Surrogate-model predictions

Crystal	Space group	Case	Functional	Remark	Transition level above valence band (+1/0) [eV]
α-Al2O3	R-3c	Nb on Al's site next to interstitial H	surrogate DFT-HSE06	shallow levels aren't counted	4.7